All results below come from a machine-learned surrogate that estimates what the named method would give; none is a calculation or measurement. Some random noise has been added.

If estimated hybrid DFT (HSE06) is used for a nearest-neighbor N_i–Fe_Ge pair in germanium (Ge), the resulting binding energy (positive if they attract) (between neutral defects) is 2.0 eV.
When the complex formed when a single zinc interstitial joins a vacant site bordered by two Bi in substitutional positions in diamond cubic elemental silicon is treated with estimated hybrid DFT (HSE06), the interstitial trapping energy (energy before capture minus energy after, neutral charge states throughout) is 3.6 eV.
Within the estimated hybrid DFT (HSE06) approximation, the complex binding energy for neutral defects (positive means attraction) for the (Al(Ca) + Zn(Ca)) complex in CaF₂ (Fm-3m) takes the value about 1.33 eV.
Within estimated hybrid DFT (HSE06), the binding energy E<sub>b</sub> (energy released on pairing) for neutral pair from neutral constituents for the N-Sb pair (N<sub>i</sub>–Sb<sub>Ge</sub>) in α-Ge comes to 0.68 eV.
At the estimated hybrid DFT (HSE06) level, the pair binding energy (neutral pair from neutral constituents, energy released on pairing) for Si substituting for B neighboring Ga substituting for B in c-BN is 0.8 eV.
Turning to La on Ge's site next to interstitial H in diamond-cubic Ge (Fd-3m), the estimated hybrid DFT (HSE06) binding energy (positive if they attract) (between neutral defects) amounts to 2.0 eV.
The short answer is that the estimated DFT (r2SCAN) segregation energy per atom (most stable interface position minus a position inside the semiconductor) for the Mo$_{3}$Ga/Si(100) heterointerface hosting interstitial tantalum (remark: an idealized interface) is about -3.14 eV.
This section concerns gallium on a host lattice site in the interfacial region of RhGa/Si(111) (remark: an idealized interface), whose best-site segregation energy in estimated DFT (r2SCAN) is about -0.8 eV.
Method: estimated DFT (r2SCAN); property: best-site segregation energy; structure: an extra zirconium atom between lattice sites at the buried interface of Rh$_{2}$Sb-covered Si(100) (remark: an idealized interface); value: -2.7 eV.
Turning to As on Ge's site next to interstitial Zn in diamond-cubic Ge (Fd-3m), the estimated hybrid DFT (HSE06) binding energy (positive if they attract) (between neutral defects) amounts to 0.33 eV.
